crystal & method & remark & formation energy [eV/atom] \\
\hline
glassy zirconium magnesium oxynitride (Mg/(Zr+Mg) = 0.33, N/(N+O) = 0.5) & ML-r²SCAN+rVV10 & a learned potential made the glass & -2.41 \\
amorphous In65Bi29Hf6 oxide & ML-r²SCAN+rVV10 & a learned potential made the glass & -1.82 \\
melt-quenched amorphous Fe$_{0.42}$Co$_{0.34}$Ta$_{0.16}$Zr$_{0.08}$ & ML-DFT-r2SCAN & a learned potential made the glass & 0.05 \\
glassy Zn$_{0.3}$As$_{0.06}$Se$_{0.64}$ & ML-r²SCAN+rVV10 & a learned potential made the glass & -0.37 \\
glassy Ta$_{0.58}$Sc$_{0.42}$O$_{2.08}$ & ML-r²SCAN+rVV10 & a learned potential made the glass & -3.34 \\
glassy Li$_{0.61}$La$_{0.39}$O$_{0.89}$ & ML-r²SCAN+rVV10 & a learned potential made the glass & -2.90 \\
amorphous La63C37 at 2.656 g/cm³ & ML-r²SCAN+rVV10 & a learned potential made the glass & 0.02 \\
amorphous Hf58Si29Sc13 oxide & ML-r²SCAN+rVV10 & a learned potential made the glass & -3.50 \\